amorphous Si55Ta25Al16Y4 oxynitride with 39% N was studied in an ML model of a learned potential, where its mass density (ρ) equals 4.39 g cm⁻³. MnZr<sub>15</sub>Si<sub>16</sub> (Cm) was studied in ML-r2SCAN, where its enthalpy of formation equals -0.90 eV atom⁻¹.